Machine-learning estimates (not first-principles results).

Q: What does ML-DFT-r2SCAN give for the neutral V$_{Si}$ defect in orthorhombic Sn$_{3}$Cr$_{2}$Si$_{4}$ (space group Cmcm) (at the Si-rich extreme)?
A: The E$_{form}$ is 0.9 eV.

Task: estimate the ML-DFT-r2SCAN result for a neutral Co vacancy in MoCo3Ni3 (space group P4mm) (Co-rich).
Answer: E$_{form}$ 1.7 eV

Task: estimate the ML-DFT-r2SCAN result for the neutral V$_{Si}$ defect in trigonal Cu$_{3}$Si (space group P$\bar{3}$c1) (at the Si-rich extreme).
Answer: E$_{form}$ 0.7 eV

Task: estimate the ML-DFT-r2SCAN result for the neutral V$_{Fe}$ defect in monoclinic BaFe$_{2}$Si$_{2}$ (space group P2$_{1}$/c) (at the Fe-rich extreme).
Answer: E$_{form}$ 1.1 eV

Q: What does ML-r²SCAN+U give for the neutral Vac$_{O}$ defect in hexagonal V$_{8}$FeO$_{6}$F$_{21}$ (space group P$\bar{6}$) (at the O-rich extreme)?
A: The E$_{form}$ is 3.3 eV.

Q: What does ML-DFT-r2SCAN give for the neutral V$_{O}$ defect in rhombohedral Na$_{6}$IrO$_{6}$ (space group R$\bar{3}$) (at the O-rich extreme)?
A: The E$_{form}$ is 3.0 eV.

Q: What does ML-DFT-r2SCAN give for a neutral Au vacancy in Rb2Au3Tl (space group R-3m) (Au-rich)?
A: The E$_{form}$ is 0.6 eV.

Task: estimate the ML-DFT-r2SCAN result for the neutral V$_{O}$ defect in cubic Cs$_{3}$La$_{5}$Ge$_{4}$Ta$_{4}$O$_{24}$ (space group P$\bar{4}$3m) (at the O-rich extreme).
Answer: E$_{form}$ 4.4 eV

Q: What does ML-r²SCAN+rVV10 give for the neutral V$_{Se}$ defect in rhombohedral Ba$_{6}$Sr$_{2}$As$_{2}$Se$_{5}$ (space group R$\bar{3}$m) (at the Se-rich extreme)?
A: The E$_{form}$ is 5.1 eV.

Task: estimate the ML-DFT-r2SCAN result for the neutral V$_{Ca}$ defect in monoclinic Ca$_{3}$RuC$_{4}$ (space group C2/m) (at the Ca-rich extreme).
Answer: E$_{form}$ 2.5 eV

Q: What does ML-r²SCAN+U give for a neutral P vacancy in P2MoO6 (space group P42/mnm) (P-rich)?
A: The E$_{form}$ is 3.1 eV.

Task: estimate the ML-r²SCAN+rVV10 result for the neutral V$_{Se}$ defect in cubic Sr$_{3}$LaAsSe$_{3}$ (space group I$\bar{4}$3m) (at the Se-rich extreme).
Answer: E$_{form}$ 5.1 eV

Task: estimate the ML-r²SCAN+rVV10 result for the neutral V$_{Si}$ defect in orthorhombic Bi$_{2}$Si$_{3}$S$_{7}$ (space group Cmc2$_{1}$) (at the Si-rich extreme).
Answer: E$_{form}$ 1.0 eV

Task: estimate the ML-r²SCAN+rVV10 result for the neutral V$_{Na}$ defect in tetragonal ordered K$_{0.5}$Na$_{0.5}$AlTe$_{2}$ (space group P4/mcc) (at the Na-rich extreme).
Answer: E$_{form}$ 2.6 eV

Q: What does ML-DFT-r2SCAN give for the neutral V$_{O}$ defect in monoclinic MnTaO$_{3}$ (space group P2$_{1}$/c) (at the O-rich extreme)?
A: The E$_{form}$ is 5.5 eV.

Task: estimate the ML-DFT-r2SCAN result for the neutral V$_{Zr}$ defect in hexagonal Zr (space group P6$_{3}$/mmc) (at the Zr-rich extreme).
Answer: E$_{form}$ 2.3 eV